eulytine-type Bi$_{4}$Ge$_{3}$O$_{12}$(100)/tetragonal Ag$_{2}$BaGeS$_{4}$(001) junction
functional: ML-r²SCAN+rVV10 with HSE06 band edges
valence offset (film less substrate): -2.33 eV

Zr$_{3}$Rh$_{4}$Ge$_{4}$ in Immm, no. 71, (051) facet
functional: ML-r²SCAN+rVV10
work function: 4.27 eV

Ge$_{20}$Si$_{19}$S$_{41}$Te$_{20}$ glass
functional: ML-HSE06
remark: a learned potential made the glass
estimated gap without tail states: 2.21 eV

Ca$_{2}$Hg$_{2}$Ti$_{3}$GeO$_{12}$ in P2$_{1}$/c, no. 14
functional: ML-HSE06
estimated band gap: 3.40 eV

Au$_{2}$Cd in P$\bar{3}$m1, no. 164, (0001) facet
functional: ML-r²SCAN+rVV10
work function: 4.77 eV

amorphous SiO$_{2}$/HfO$_{2}$ stack with an oxide layer whose cations are 50% aluminum and 50% tellurium
functional: ML-r2SCAN
remark: a learned potential made the glass; this method failed a lab check; the HfO2 is largely crystalline
threshold shift: -0.374 V

amorphous Mg0.8Ti0.2S1.03N0.11 on GaN
functional: ML-r²SCAN with hybrid band edges
remark: a learned potential made the glass; this method failed a lab check
electron barrier: 0.92 eV

PdCd$_{4}$ in Im$\bar{3}$m, no. 229, (211) facet
functional: ML-RPBE
adsorption energy of N by RPBE: 1.66 eV

stannite-type Cu$_{2}$CdSnTe$_{4}$, aluminum substitutional on tin (Al$_{\mathrm{Sn}}$)
functional: ML-HSE06
remark: further charges may be stable
transition level above valence band (0/-1): 0.04 eV

Mg3NiO4 in Fmm2, (101) surface, from the bulk band edges
functional: ML-r2SCAN
ionization energy: 4.77 eV

tetragonal TiAl$_{3}$(112) deposited on cubic SrN$_{2}$O$_{6}$(110)
functional: ML-r²SCAN+rVV10 with HSE06 band edges
remark: this method failed a lab check
electron barrier: 0.92 eV

Fm-3m Cu(100) on I4/m XeIF7(001)
functional: ML-r²SCAN+rVV10 with HSE06 band edges
remark: this method failed a lab check
electron barrier: 1.29 eV